# Surrogate-model predictions for materials that may not exist (not first-principles results)

Q: What does ML-r2SCAN meta-GGA give for Ir4Ba3Ge4 (I-43m)?
A: The imaginary part of the interband dielectric function at 1.25 eV is 16.7.

Task: estimate the ML-r2SCAN+rVV10 with HSE06 band edges result for a H interstitial (H_i) in NbCu2TlS4 (Ama2) (in the growth that favours it most) (remark: further charges may be stable).
Answer: energy of formation for net charge -1 with the electron chemical potential at the VBM 3.30 eV

Task: estimate the ML-r2SCAN meta-GGA result for Fe2ZrMn4Ge4 (Immm).
Answer: ρ × λ (worst axis) 38.2 ×10⁻¹⁶ Ω m²

Q: What does ML-r2SCAN shifted to the HSE06 gap give for Zn3Mg2Sr5As3P2H5 (P-1)?
A: The predicted excess of the optical onset over the energy gap is 0.543 eV.

Task: estimate the ML-r2SCAN meta-GGA result for melt-quenched amorphous Ti-W (45 at.% W, balance Ti) (remark: a learned potential made the glass).
Answer: average coordination number 12.7

Task: estimate the ML-r2SCAN+rVV10 result for tetragonal SnO2 (101) with an orthorhombic Sr3P4 (010) overlayer.
Answer: interface dipole -2.02 eV

Q: What does ML-r2SCAN+rVV10 give for FeTlTe2 (Fdd2) (at 300 K)?
A: The mode-heat-capacity-weighted average anharmonic linewidth as a percentage of frequency is 6.41.

Q: What does ML-DD-r2SCANH with spin-orbit coupling give for Y4Zn3CdGe4N12 (P1)?
A: The difference between the lowest direct and fundamental band gaps (E_dir − E_g) in DD-r2SCANH is 0.016 eV.